amorphous Sn0.16Ge0.13Te0.34Se0.37 was studied in ML-r2SCAN (remark: a learned potential made the glass), where its static k value equals 23.

Within ML-HSE06, InBe2ZnP3 [P63/mmc] is found to have a high-frequency dielectric constant of 10.

the (0001) Na3Ga3C16 surface [P6/mmm] was studied in ML-r2SCAN+rVV10, where its electron work function equals 2.8 eV.

Within ML-r2SCAN+rVV10, amorphous Sb3S48Te49 (remark: a learned potential made the glass) is found to have an elastic modulus of 17 GPa.